Estimated by a model fitted to DFT

The Sn_Hf substitutional defect and substitutional Lu on the Hf site on neighbouring sites in monoclinic HfO2 [P21/c] was studied in surrogate HSE06, where its binding energy (attraction positive) for Lu_Hf(+1) + Sn_Hf(0) → Lu_Hf–Sn_Hf(+1) equals 0.16 eV.